Calculated results with some random noise added

{"compound": "monoclinic HfO2", "system": "H at an interstitial site as a nearest neighbour of the N-on-O substitution", "method": "approximate HSE06", "remark": "the host may rearrange around N_O–H_i(+5); N_O–H_i(+5) may not be converged", "reaction energy gain for N_O(+4) + H_i(+1) → N_O–H_i(+5) [eV]": -0.75}
{"compound": "YF3", "system": "interstitially diffusing Ag in charge state +1, orthorhombic", "method": "approximate HSE06", "migration enthalpy (along [0 1 0]) [eV]": 0.55}
{"compound": "m-ZrO2", "system": "Hf atom occupying a Zr site paired with a Ti_Zr substitution", "method": "approximate HSE06", "-1/-2 level relative to the VBM [eV]": 5.08}
{"compound": "diamond cubic Si", "space_group": "Fd-3m", "system": "first-neighbour pair formed by a vacant Si site and a single Al atom replacing Si", "method": "approximate HSE06", "transition level for +1/0 relative to the VBM [eV]": 0.47}